Estimated by a model fitted to DFT

* GaPO4(0001)/GaSe(0001) [P63/mmc] stack: ML-r²SCAN+rVV10 work per unit area to separate the interface into two free surfaces 0.33 J/m2